# Output of a DFT surrogate for materials that may not exist (not simulated directly)

When monolayer MoS2 on ZrSiSe is calculated with ML-r2SCAN+rVV10, the Wad (unrelaxed) is 0.29 J/m². We ran ML-r2SCAN+rVV10 on the Nb2CS2/monolayer BiOI junction and found that its Wad (unrelaxed) is 0.26 J/m². We ran ML-r2SCAN+rVV10 on the MoSi2(110)/monolayer MoTe2 junction and found that its Wad (unrelaxed) is 0.92 J/m². When monolayer ZrNCl on RhTe2 is calculated with ML-r2SCAN+rVV10, the Wad (unrelaxed) is 0.22 J/m². When monolayer BiOCl on Au(100) is calculated with ML-r2SCAN+rVV10, the Wad (unrelaxed) is 0.40 J/m². We ran ML-r2SCAN+rVV10 on the TiSe2/monolayer PbI2 junction and found that its Wad (unrelaxed) is 0.20 J/m². We ran ML-r2SCAN+rVV10 on the Sn(100)/monolayer GeSe junction and found that its Wad (unrelaxed) is 0.52 J/m². We ran ML-r2SCAN+rVV10 on monolayer ZrSe2 on Tl(0001) and found that its Wad (unrelaxed) is 0.62 J/m². When the Sb(0001)/monolayer MoSSe (Se side down) junction is calculated with ML-r2SCAN+rVV10, the Wad (unrelaxed) is 0.24 J/m². When monolayer SnSe on TiS2 is calculated with ML-r2SCAN+rVV10, the Wad (unrelaxed) is 0.41 J/m². We ran ML-r2SCAN+rVV10 on the CoSi2(111)/monolayer GaTe junction and found that its Wad (unrelaxed) is 0.33 J/m². When monolayer α-In2Se3 (tetrahedral In down) on TaSe2 is calculated with ML-r2SCAN+rVV10, the Wad (unrelaxed) is 0.24 J/m². We ran ML-r2SCAN+rVV10 on the Cu3Au(111)/monolayer SnS2 junction and found that its Wad (unrelaxed) is 1.33 J/m². When the HfN(100)/monolayer ZrS2 junction is calculated with ML-r2SCAN+rVV10, the Wad (unrelaxed) is 2.18 J/m². When the AuIn2(111)/monolayer GaSe junction is calculated with ML-r2SCAN+rVV10, the Wad (unrelaxed) is 0.30 J/m². When the Re(10-10)/monolayer ZrSe2 junction is calculated with ML-r2SCAN+rVV10, the Wad (unrelaxed) is 1.93 J/m². When the TaC(100)/monolayer MoSi2N4 junction is calculated with ML-r2SCAN+rVV10, the Wad (unrelaxed) is 0.48 J/m². When the Mg(10-10)/monolayer GaS junction is calculated with ML-r2SCAN+rVV10, the Wad (unrelaxed) is 0.28 J/m². We ran ML-r2SCAN+rVV10 on monolayer ZrS3 on HfTe2 and found that its Wad (unrelaxed) is 0.26 J/m². When the Au(111)/monolayer PtSe2 junction is calculated with ML-r2SCAN+rVV10, the Wad (unrelaxed) is 0.80 J/m². When the PtTe2/monolayer phosphorene junction is calculated with ML-r2SCAN+rVV10, the Wad (unrelaxed) is 0.33 J/m². We ran ML-r2SCAN+rVV10 on the Sb(0001)/monolayer ZrS3 junction and found that its Wad (unrelaxed) is 0.28 J/m². When monolayer ZrSe2 on Ir(111) is calculated with ML-r2SCAN+rVV10, the Wad (unrelaxed) is 1.40 J/m². We ran ML-r2SCAN+rVV10 on the Cu3Au(111)/monolayer GaSe junction and found that its Wad (unrelaxed) is 0.56 J/m². When monolayer TiS3 on Td-MoTe2 is calculated with ML-r2SCAN+rVV10, the Wad (unrelaxed) is 0.32 J/m². When monolayer MoSe2 on ZrSiS is calculated with ML-r2SCAN+rVV10, the Wad (unrelaxed) is 0.30 J/m². When the NiAl(110)/monolayer HfS2 junction is calculated with ML-r2SCAN+rVV10, the Wad (unrelaxed) is 0.57 J/m². We ran ML-r2SCAN+rVV10 on monolayer InSe on NiTe2 and found that its Wad (unrelaxed) is 0.27 J/m². We ran ML-r2SCAN+rVV10 on monolayer α-In2Se3 (tetrahedral In down) on Cu(110) and found that its Wad (unrelaxed) is 0.92 J/m². We ran ML-r2SCAN+rVV10 on the TiN(100)/monolayer GaTe junction and found that its Wad (unrelaxed) is 0.53 J/m². We ran ML-r2SCAN+rVV10 on the ZrSiSe/monolayer GeSe junction and found that its Wad (unrelaxed) is 0.35 J/m². When the TaN(110)/monolayer HfSe2 junction is calculated with ML-r2SCAN+rVV10, the Wad (unrelaxed) is 1.58 J/m².